Values estimated by a neural network for known or invented materials.

amorphous SiO<sub>2</sub>/HfO<sub>2</sub> gate stack with 75% Sc–25% Al oxide dipole layer by ML-r2SCAN (remark: a learned potential made the glass; this method failed a lab check; the HfO2 is largely crystalline) → Vth change -0.073 V
amorphous SiO2/HfO2 with an oxide layer of 75% Sn and 25% Ta by ML-r2SCAN (remark: a learned potential made the glass; this method failed a lab check; the HfO2 is largely crystalline) → Vth change -0.092 V
amorphous SiO<sub>2</sub>/HfO<sub>2</sub> gate stack with 50% Ac–50% Y oxide dipole layer by ML-r2SCAN (remark: a learned potential made the glass; this method failed a lab check; the HfO2 is largely crystalline) → Vth change -0.518 V
amorphous SiO2/HfO2 with an oxide layer of 50% Lu and 50% Ce, at 10.9×10¹⁴ cations/cm² by ML-r2SCAN (remark: a learned potential made the glass; this method failed a lab check; the HfO2 is largely crystalline) → Vth change -0.371 V
amorphous SiO2/HfO2 with an oxide layer of 50% Lu and 50% Tl by ML-r2SCAN (remark: a learned potential made the glass; this method failed a lab check; the HfO2 is largely crystalline) → Vth change -0.742 V
amorphous SiO<sub>2</sub>/HfO<sub>2</sub> gate stack with 75% Th–25% Sc oxide dipole layer by ML-r2SCAN (remark: a learned potential made the glass; this method failed a lab check; the HfO2 is largely crystalline) → Vth change -0.336 V
amorphous SiO<sub>2</sub>/HfO<sub>2</sub> gate stack with 75% Gd–25% Ga oxide dipole layer by ML-r2SCAN (remark: a learned potential made the glass; this method failed a lab check; the HfO2 is largely crystalline) → Vth change -0.345 V
amorphous SiO<sub>2</sub>/HfO<sub>2</sub> gate stack with 75% Yb–25% Na oxide dipole layer by ML-r2SCAN (remark: a learned potential made the glass; this method failed a lab check; the HfO2 is largely crystalline) → Vth change -0.715 V
amorphous SiO2/HfO2 with an oxide layer of 75% Tl and 25% Sr by ML-r2SCAN (remark: a learned potential made the glass; this method failed a lab check; the HfO2 is largely crystalline) → Vth change -1.179 V
amorphous SiO<sub>2</sub>/HfO<sub>2</sub> gate stack with 75% Zr–25% Mo oxide dipole layer by ML-r2SCAN (remark: a learned potential made the glass; this method failed a lab check; the HfO2 is largely crystalline) → Vth change -0.143 V
amorphous SiO<sub>2</sub>/HfO<sub>2</sub> gate stack with 75% Dy–25% Y oxide dipole layer by ML-r2SCAN (remark: a learned potential made the glass; this method failed a lab check; the HfO2 is largely crystalline) → Vth change -0.388 V
amorphous SiO<sub>2</sub>/HfO<sub>2</sub> gate stack with 75% Ta–25% Hg oxide dipole layer by ML-r2SCAN (remark: a learned potential made the glass; this method failed a lab check; the HfO2 is largely crystalline) → Vth change -0.520 V
amorphous SiO<sub>2</sub>/HfO<sub>2</sub> gate stack with 75% Ac–25% In oxide dipole layer by ML-r2SCAN (remark: a learned potential made the glass; this method failed a lab check; the HfO2 is largely crystalline) → Vth change -0.548 V
amorphous SiO<sub>2</sub>/HfO<sub>2</sub> gate stack with 75% Ca–25% Sm oxide dipole layer by ML-r2SCAN (remark: a learned potential made the glass; this method failed a lab check; the HfO2 is largely crystalline) → Vth change -0.793 V
amorphous SiO<sub>2</sub>/HfO<sub>2</sub> gate stack with 50% Cs–50% Na oxide dipole layer by ML-r2SCAN (remark: a learned potential made the glass; this method failed a lab check; the HfO2 is largely crystalline) → Vth change -2.055 V
SiO<sub>2</sub>/HfO<sub>2</sub> (amorphous, dipole layer: Ga oxide, cation dose: 10.9×10¹⁴/cm²) by ML-r2SCAN (remark: a learned potential made the glass; this method failed a lab check; the HfO2 is largely crystalline) → Vth change 0.134 V
amorphous SiO<sub>2</sub>/HfO<sub>2</sub> gate stack with 50% Li–50% P oxide dipole layer by ML-r2SCAN (remark: a learned potential made the glass; this method failed a lab check; the HfO2 is largely crystalline) → Vth change -0.735 V
amorphous SiO2/HfO2 with an oxide layer of Th by ML-r2SCAN (remark: a learned potential made the glass; this method failed a lab check; the HfO2 is largely crystalline) → Vth change -0.413 V
amorphous SiO<sub>2</sub>/HfO<sub>2</sub> gate stack with 75% Na–25% Ta oxide dipole layer by ML-r2SCAN (remark: a learned potential made the glass; this method failed a lab check; the HfO2 is largely crystalline) → Vth change -1.332 V
amorphous SiO2/HfO2 with an oxide layer of 50% Ag and 50% Ra by ML-r2SCAN (remark: a learned potential made the glass; this method failed a lab check; the HfO2 is largely crystalline) → Vth change -1.215 V
amorphous SiO<sub>2</sub>/HfO<sub>2</sub> gate stack with 50% Ac–50% Ho oxide dipole layer by ML-r2SCAN (remark: a learned potential made the glass; this method failed a lab check; the HfO2 is largely crystalline) → Vth change -0.476 V
amorphous SiO<sub>2</sub>/HfO<sub>2</sub> gate stack with 75% Nd–25% Al oxide dipole layer by ML-r2SCAN (remark: a learned potential made the glass; this method failed a lab check; the HfO2 is largely crystalline) → Vth change -0.455 V
amorphous SiO<sub>2</sub>/HfO<sub>2</sub> gate stack with 75% La–25% P oxide dipole layer by ML-r2SCAN (remark: a learned potential made the glass; this method failed a lab check; the HfO2 is largely crystalline) → Vth change -0.558 V
amorphous SiO<sub>2</sub>/HfO<sub>2</sub> gate stack with 50% Pr–50% Eu oxide dipole layer by ML-r2SCAN (remark: a learned potential made the glass; this method failed a lab check; the HfO2 is largely crystalline) → Vth change -0.524 V